ML-r2SCAN+rVV10 predicts that a cubic C (111)/tetragonal Ni3P (101) stack (remark: this method failed a lab check) has a work of separation of 4.68 J/m².
ML-r2SCAN with HSE06 band edges predicts that ZnS (001) with a TiGa3 overlayer (remark: this method failed a lab check) has an electron barrier of 1.10 eV.
ML-r2SCAN+rVV10 with HSE06 band edges gives monolayer WSi2N4 on a Cr (110) electrode (remark: this method failed a lab check) an electron barrier of 0.43 eV.
ML-r2SCAN gives C1 Ga1 Zr2 [#166] a plasma frequency of 4.09 eV.
ML-r2SCAN+rVV10 gives a-Al0.49Hf0.43Zr0.05Si0.03OxNy (N/(N+O) = 0.33) (remark: a learned potential made the glass) a Young's modulus of 165 GPa.
ML-r2SCAN gives BAs (001) with a Rh2Si overlayer an interface energy of 1.02 J/m².
ML-r2SCAN+rVV10 gives Cl6 H8 N2 Te1 [#225] a mean electron mass of 0.59 electron masses.
ML-r2SCAN+rVV10 predicts that In12 Se31 Sn1 Ti3 Zr3 [#29] has a shear modulus of 14.6 GPa.
ML-r2SCAN gives Cu1 Hf2 In2 Sb5 Ti10 (30-31) [#189] a work function of 4.04 eV.
ML-r2SCAN gives Co1 Sn1 Zn1 (021) [#63] a surface energy of 1.02 J/m².
ML-r2SCAN predicts that ordered V2Sn0.5Ge0.5C [#12] has a shear modulus of 94 GPa.
ML-r2SCAN+rVV10 with HSE06 band edges gives P4132 Ta3Al2C(100) on P42/mnm MgSb2O6(001) (remark: this method failed a lab check) an electron barrier of 0.16 eV.
ML-r2SCAN predicts that C2 Os1 Y2 (100) [#62] has an adsorption energy of COOH by r2SCAN of -2.87 eV.
ML-r2SCAN+rVV10 with HSE06 band edges predicts that P42/mnm IrO2(101) on P-3m1 SrMg2As2(10-11) (remark: this method failed a lab check) has an electron barrier of 1.33 eV.
ML-r2SCAN+rVV10 with HSE06 band edges gives a CsCl-type YbPd (111)/hexagonal MoS2 (0001) stack (remark: this method failed a lab check) an electron barrier of 0.47 eV.
ML-RPBE predicts that the (110) surface of V5Cr2Pd9Pt16 [P2/c] has an adsorption energy of H by RPBE of -0.41 eV.